| Formula | Space group | Method | Estimated bandgap energy [eV] |
|---|---|---|---|
| Na2BaSnS4 | I-42m, no. 121 | ML-DD-RSH-CAM with spin-orbit coupling | 4.44 |